{"formula": "B₃Be₂₁Ca₇LaO₃₄", "sg": "Pmn2₁", "xc": "ML-r²SCAN", "largest thin-film piezoelectric coefficient e_31,f [C/m²]": 0.296}
{"formula": "Ca₆LaSc", "sg": "P4/mmm", "xc": "ML-r²SCAN", "reflectance at 650 nm [%]": 67.9}
{"formula": "LaCuSn", "sg": "Pnma", "xc": "ML-r²SCAN", "universal anisotropy index (5G_V/G_R + K_V/K_R − 6)": 0.41}
{"formula": "Cl₆KLuRb₂", "sg": "Fm3̄m", "xc": "ML-HSE", "predicted band gap with SOC [eV]": 6.36}
{"formula": "CaCo₂F₆", "sg": "P3̄1m", "xc": "ML-r²SCAN+U", "VB1–VB2 splitting in the spin channel of the VBM [eV]": 0.004}
{"formula": "Ba₂NPZn", "sg": "P2₁/m", "xc": "ML-r²SCAN+rVV10", "m*_DOS,h [m_e]": 0.76}
{"formula": "GeO₄Pt", "sg": "I4₁md", "case": "at 300 K", "xc": "ML-r²SCAN", "percentage of the inverse lifetime of heat-carrying phonons due to four-phonon collisions": 4.03}
{"formula": "Ca₁₆InNi₄₇", "sg": "I4/mmm", "xc": "ML-r²SCAN", "spontaneous magnetization [T]": 0.184}
{"formula": "Al₂S₃", "sg": "P1̄", "case": "substitutional Ge on the Al site, in the growth that favours it most", "xc": "ML-r²SCAN+rVV10 with HSE06 band edges", "remark": "further charges may be stable", "energy of formation for net charge 0 with the electron chemical potential at the VBM [eV]": 1.23}
{"formula": "NOPSr₄", "sg": "Cmcm", "xc": "ML-r²SCAN+rVV10 and r²SCAN", "hole Fröhlich parameter α_h": 2.54}
{"formula": "OPb", "sg": "Pbcm", "case": "substitutional Pm on the Pb site", "xc": "ML-HSE", "remark": "further charges may be stable; 4f levels left out", "E_c − ε(0/+1) [eV]": 0.01}
{"formula": "ScMnBi", "sg": "F-43m", "xc": "ML-r²SCAN", "highest spin moment in any atom-centred sphere [Bohr magnetons]": 3.99}
{"formula": "As₂O₇SrZn", "sg": "P1̄", "xc": "ML-r²SCAN shifted to the HSE06 gap", "threshold energy for direct absorption of 1 per micrometer [eV]": 5.40}
{"formula": "HfPd₂Zr", "sg": "Imm2", "xc": "ML-r²SCAN", "ρ_calc [g/cm3]": 10.8}
{"formula": "F₄₀Ge₂₆O₂", "sg": "P1̄", "xc": "ML-r²SCAN+rVV10", "Poisson ratio": 0.243}
{"formula": "Al₅Ta₂Ti₃Zn₂", "sg": "Imma", "xc": "ML-r²SCAN", "transverse acoustic velocity [km/s]": 3.64}
{"formula": "Rb2PdS2", "sg": "Immm", "xc": "ML-r²SCAN+rVV10 shifted to the HSE06 gap", "refractive index n_c at 589 nm": 2.01}
{"formula": "Ba₇Ni₂Rh₁₄ZnZr₈", "sg": "Cm", "xc": "ML-r²SCAN", "remark": "probably metallic, and in good metals electrons carry most of the heat", "amorphous limit of the lattice thermal conductivity [W/m·K]": 0.532}
{"formula": "Ca2FeCu3", "sg": "P2/m", "xc": "ML-r²SCAN", "ħω_p (max) [eV]": 3.29}
{"formula": "Ni₃Y₂", "sg": "Cmce", "xc": "ML-r²SCAN", "elastic constant C33 [GPa]": 141}
{"formula": "AlCaO₄Y", "sg": "Ccc2", "xc": "ML-r²SCAN", "Poisson ratio": 0.280}
{"formula": "BBaO₅P", "sg": "P3₁21", "xc": "ML-r²SCAN", "R (below E_g)": 0.0619}
{"formula": "BiO₄Ta", "sg": "Fmmm", "xc": "ML-r²SCAN+rVV10", "splitting of the top two valence bands [eV]": 0.335}
{"formula": "BIr₄Mg₈", "sg": "Fd3̄m", "xc": "ML-r²SCAN", "reflectance at 550 nm [%]": 56.1}